Formula & Space group & Functional & Mean longitudinal polar phonon [meV] \\
\hline
Mg$_{2}$STe & I$\bar{4}$2d, No. 122 & ML-r²SCAN+rVV10 and r²SCAN & 43.9 \\
Br$_{6}$Fr$_{4}$Zn & R$\bar{3}$c, No. 167 & ML-r²SCAN+rVV10 and r²SCAN & 15.2 \\
Al$_{2}$N$_{3}$Sc & C222$_{1}$, No. 20 & ML-r2SCAN meta-GGA & 97.2 \\
Cu2HgGeTe4 & I-42m & ML-r²SCAN+rVV10 and r²SCAN & 16.0 \\
At$_{4}$I$_{2}$N$_{3}$Nb$_{3}$ & C222$_{1}$, No. 20 & ML-r²SCAN+rVV10 and r²SCAN & 41.1 \\
O$_{7}$Sr$_{2}$V$_{2}$ & C2/m, No. 12 & ML-r2SCAN meta-GGA & 53.6 \\
CrF$_{48}$Ge$_{7}$Sn$_{8}$ & Fmmm, No. 69 & ML-r2SCAN meta-GGA & 35.4 \\
InNbPt & F$\bar{4}$3m, No. 216 & ML-r2SCAN meta-GGA & 25.3 \\
B$_{4}$Cs$_{3}$Pd$_{2}$Rb & Cm, No. 8 & ML-r2SCAN meta-GGA & 12.0 \\
Ba$_{2}$ClRbSe$_{4}$Sn & I4/mcm, No. 140 & ML-r²SCAN+rVV10 and r²SCAN & 18.8 \\
Nb$_{3}$O$_{6}$Zr & R$\bar{3}$, No. 148 & ML-r2SCAN meta-GGA & 72.6 \\
Ca2HfSi4O12 & P21/m & ML-r2SCAN meta-GGA & 61.5 \\
BaSiSbP & P-1 & ML-r²SCAN+rVV10 and r²SCAN & 17.8 \\
C$_{3}$H$_{5}$N$_{3}$O$_{4}$S & P$\bar{1}$, No. 2 & ML-r2SCAN meta-GGA & 59.9 \\
AgIO4 & I41/a & ML-r2SCAN meta-GGA & 27.0 \\
AsK$_{3}$O$_{7}$W & C2/m, No. 12 & ML-r2SCAN meta-GGA & 39.4 \\
Ni$_{4}$Te$_{4}$Ti$_{2}$Zr & I$\bar{4}$2m, No. 121 & ML-r2SCAN meta-GGA & 30.7 \\
H$_{4}$IrN$_{3}$Rb & P1, No. 1 & ML-r²SCAN+rVV10 and r²SCAN & 28.7 \\
BeHgP$_{4}$Si$_{2}$ & I$\bar{4}$, No. 82 & ML-r²SCAN+rVV10 and r²SCAN & 44.1 \\
V3CrGa2BiBO15 & Imm2 & ML-r2SCAN meta-GGA & 60.7 \\
CaO$_{6}$Ra$_{2}$U & P2$_{1}$/c, No. 14 & ML-r2SCAN meta-GGA & 47.5 \\
CdO$_{6}$Rb$_{2}$Ti$_{2}$ & R$\bar{3}$m, No. 166 & ML-r2SCAN meta-GGA & 60.2 \\
Cd$_{5}$S$_{4}$Te & R3m, No. 160 & ML-r²SCAN+rVV10 and r²SCAN & 31.7 \\
MgMo$_{6}$Ni$_{4}$O$_{20}$ & P$\bar{3}$, No. 147 & ML-r2SCAN meta-GGA & 63.6 \\